# Values estimated by a neural network (not first-principles results)

[ML-r2SCAN meta-GGA] Sn3BaO (space group R3), (10-17) surface: specific surface energy = 0.4 J m⁻²
[ML-r2SCAN meta-GGA] crystalline Zr3RhC4 on a-HfSiO4 (remark: a learned potential made the glass): W_sep (unrelaxed) = 1.7 J m⁻²
[ML-r²SCAN+rVV10] cubic CdTe(110) deposited on double perovskite Ca3WO6(010) (remark: this method failed a lab check): interface separation energy = 0.6 J m⁻²
[ML-r2SCAN meta-GGA] Be6Al2AsC (space group Pm-3m), (111) surface: electron work function = 4.3 eV